Estimates, from a fitted model

Columns: ML-estimated volume per atom V₀ [Å³]; ML-estimated formation enthalpy [eV/atom]; ML-estimated total thermal conductivity [W/m·K]
Mg0.977Al0.043Si0.882Ge0.098O3 = 10.29 -3.15 5.3
NaCa4V3O12 = 13.74 -2.94 2.57
CaF5 = 14.89 -2.05 2.05
CuC3N3H5SO = 11.10 -0.12 1.83
Ba4ScIr3O12 = 14.02 -2.28 1.72
Pb2H4C5SBrN = 15.36 -0.02 1.26
CaH3C5Cl0.5O4.5 = 11.17 -1.03 2.08
Ta2H8C6Cl8O5 (P-1) = 16.10 -0.91 1.62
Cs6LaSb3 = 45.8 -0.70 0.450
Ba2N0.99Cl0.01F = 23.2 -1.99 1.05
Nd3Rb3S16As4 = 26.5 -1.11 0.92
MnP2RuClO13 = 15.07 -1.48 3.36
Cd2Ag2Te3O12 (P21/c) = 13.43 -1.07 3.00
GaC5H5NF3 = 11.05 -0.67 1.82
LiN3O3 = 11.74 -0.49 2.19
P2Br3F11 = 18.00 -2.01 1.41
CuN3O4 = 13.52 -0.14 3.01
RbPdCdF5 = 16.48 -2.24 1.45
Eu0.9Sr0.1S = 26.7 -2.45 2.30
C8H11Ga5 = 12.26 0.00 4.77
Ba2Eu = 56.7 -0.07 2.64
GdNaO3Pt = 13.55 -2.23 3.04
KPbPdF5 = 16.75 -2.22 1.09
BiCoO2.8357S0.1492 = 13.81 -1.32 1.65